Surrogate-model predictions

At the surrogate r²SCAN+rVV10 level, Cmcm YSi(111) on Fm-3m Rb2S(110) (remark: this method failed a lab check: work of separation) shows a work of separation (WoS) of 0.7 J m-2.
At the surrogate r²SCAN+rVV10 level, the monoclinic Ta2Te3 (20-1)/orthorhombic Pt2Ge3 (100) interface shows a work of separation (WoS) of 1 J m-2.
At the surrogate r²SCAN+rVV10 level, the trigonal silicon ditelluride (01-11)/hexagonal zirconium diboride (10-11) interface shows a work of separation (WoS) of 1.9 J m-2.
At the surrogate r²SCAN+rVV10 level, the orthorhombic scandium(III) selenide (001)/monoclinic hafnium triselenide (001) interface shows a work of separation (WoS) of 0.4 J m-2.